compound; space group; system; functional; surface energy [J/m2]
triclinic CsNaZn3O4; P-1, #2; (02-3)-oriented surface; ML-r²SCAN; 0.59
orthorhombic Ba2Sb2O7; Imma, #74; (011)-oriented surface; ML-r2SCAN+rVV10; 1.25